Estimates for ideal, clean interfaces

TmIn3 (111) [Pm-3m] deposited on BaTiSi3O9 (0001) [P-6c2] by estimated r²SCAN+rVV10 (remark: this method failed a lab check: work of separation) => W_sep 1.9 J m⁻²
Al2O3 (100) [C2/m] deposited on Cu2CdSnS4 (001) [I-42m] by estimated r²SCAN+rVV10 => W_sep 0.4 J m⁻²
LuRh2 (110) [Fd-3m] deposited on V8N (110) [P42/mnm] by estimated r²SCAN+rVV10 => W_sep 5.1 J m⁻²
Nb (110) [Im-3m] deposited on ScRh3 (111) [Pm-3m] by estimated r²SCAN+rVV10 => W_sep 4.7 J m⁻²
Pnnm CuSe2(001) on P42/mnm GeO2(110) by estimated r²SCAN+rVV10 (remark: this method failed a lab check: work of separation) => W_sep 0.9 J m⁻²
Pnma SrCaSi(100) on Fm-3m MgO(100) by estimated r²SCAN+rVV10 => W_sep 0.4 J m⁻²
Ti2InN (0001) [P63/mmc] deposited on LaMg (110) [Pm-3m] by estimated r²SCAN+rVV10 => W_sep 2.7 J m⁻²
PbSe (110) [Fm-3m] deposited on SrCl2 (111) [Fm-3m] by estimated r²SCAN+rVV10 => W_sep 0.3 J m⁻²
Nb5Te4 (100) [I4/m] deposited on ZrSi (010) [Cmcm] by estimated r²SCAN+rVV10 => W_sep 0.9 J m⁻²
P4132 Ta3Al2C(100) on F-43m LiZnN(100) by estimated r²SCAN+rVV10 (remark: this method failed a lab check: work of separation) => W_sep 3 J m⁻²
TaIr3 (100) [Pm-3m] deposited on LaCuOSe (102) [P4/nmm] by estimated r²SCAN+rVV10 (remark: this method failed a lab check: work of separation) => W_sep 2.5 J m⁻²
Ibam SiSe2(010) on Fd-3m MgRh2O4(100) by estimated r²SCAN+rVV10 => W_sep 1.8 J m⁻²